Estimated by a model fitted to DFT

Within ML-r2SCAN+rVV10, Li(110) on Ta2O5(111) (B-type pentoxide structure) (remark: this method failed a lab check: a work of adhesion's change between two substrates) is found to have a work of separation of 1.87 J/m².